Estimates, from a fitted model

# ML-estimated fundamental gap [eV]; ML-estimated Young modulus [GPa]
P21 KFeP2S6 | 2.0, 29.4
Ga0.597In0.398Se0.995B0.01 | 1.4, 42.8
Gd4Mn3Te9 | 0.79, 51
KTaS2O7 | 4.4, 46.7
Ca3La3(Mg3O7)2 | 5.5, 193
Hg0.0375Cd0.7125In2.1Ag0.2Te4 | 0.9, 36.1
MoH4C2P2O7 | 3.0, 37.5
I41/amd Al0.06Bi0.94VO4 | 2.7, 95
CoCu6FS5 | 1.0, 77
F-43m Al0.9Ga0.1As | 2.2, 105
Sr3Tb2P4Se16 | 2.1, 40.3
Zn0.95Hg0.05Te | 2.0, 59
Sb1.9As0.1O3 | 3.3, 52
Na0.02C0.98O2 | 8.2, 11.3
K0.95In0.8Ge0.05Se2 | 2.4, 29.1
BeGeAs2 | 1.4, 128
I-42m AgCd2GaSe4 | 1.4, 46.4
Ir1.7Cr0.3Sn3S3 | 0.57, 116
Cmcm CsHgSbSe2.85S0.15 | 1.7, 25.2
RbAsSe6 | 1.8, 20.0
Tl2Zn2I8Pt | 2.1, 19.4
R-3 Ba2MgCoS6 | 1.4, 61
Ho0.8La0.2AlO3 | 7.0, 296
Cs3Ta2AsO11 | 4.2, 61